Properties predicted by machine learning (not calculations):

1. tetragonal Y3Mg2Si4Pd [P4mm]: ML-r2SCAN B/G 1.63
2. rhombohedral Sc3Ge2 [R-3]: ML-r2SCAN B/G 1.58
3. monoclinic Li6Sn2S7 [C2/c]: ML-r2SCAN B/G 1.93
4. rhombohedral SrSn3Te4 [R-3m]: ML-r²SCAN+rVV10 B/G 1.65
5. triclinic Ca8H22AuC26N4O19 [P-1]: ML-r²SCAN+rVV10 B/G 2.33
6. MnLi2F8 [C2/m]: ML-r²SCAN+U B/G 2.04
7. monoclinic Mg3(SbO4)2 [P21/c]: ML-r²SCAN+U B/G 1.91
8. Ta4WO10 [Cm]: ML-r²SCAN+rVV10 B/G 2.17
9. thiospinel nickel cobalt sulfide: ML-r2SCAN B/G 2.17
10. MnMg2 [Fd-3m]: ML-r2SCAN B/G 1.29
11. orthorhombic ordered Sc3Al4.5Ga1.5Ir5Pt3 [Imm2]: ML-r2SCAN B/G 2.16
12. orthorhombic Ga5Sb3Se3 [Pmm2]: ML-r2SCAN B/G 1.71
13. tetragonal Ac7LaN8 [I4122]: ML-r2SCAN B/G 2.14
14. Bi2NbS6 [C2/m]: ML-r²SCAN+rVV10 B/G 2.09
15. monoclinic Sr3Pd2As4 [C2/m]: ML-r2SCAN B/G 1.91
16. La2Tb6Al4ZnRu3 [I4mm]: ML-r2SCAN B/G 2.05